AlAs0.625Sb0.375/In0.375Ga0.625As0.5625Sb0.4375 on InP(001)
functional: ML-HSE06 + spin-orbit coupling
remark: this method failed a lab check
hole barrier from the first layer into the second: -0.59 eV

interface of aluminum arsenide with AlGaAs (Al content 81.25%), strained to InP (001)
functional: ML-HSE06 + spin-orbit coupling
remark: this method failed a lab check
hole barrier from the first layer into the second: -0.11 eV

interface of SiGe (Ge content 50%) with SiGe (Ge content 68.75%), strained to Ge (001)
functional: ML-HSE06 + spin-orbit coupling
remark: this method failed a lab check
hole barrier from the first layer into the second: -0.10 eV

interface of aluminum antimonide with InAlAs (In content 43.75%), strained to AlAs (001)
functional: ML-HSE06 + spin-orbit coupling
remark: this method failed a lab check
hole barrier from the first layer into the second: 0.88 eV